Surrogate-model predictions

## Pm-3m ThTe(110) on P63mc AlN(11-20)
estimated r²SCAN+rVV10 results
remark: this method failed a lab check: work of separation
work of separation: 1.23 J/m²

## LaInO3(100) (orthorhombic perovskite type) covered by Rh(001)
estimated r²SCAN+rVV10 results
remark: this method failed a lab check: a work of adhesion's change between two substrates
work of separation: 2.12 J/m²

## tetragonal InBi(102) deposited on hexagonal Zr(0001)
estimated r²SCAN+rVV10 results
work of separation: 2.28 J/m²

## cubic RbCl(100) deposited on cubic CrN(100)
estimated r²SCAN+rVV10 results
work of separation: 0.45 J/m²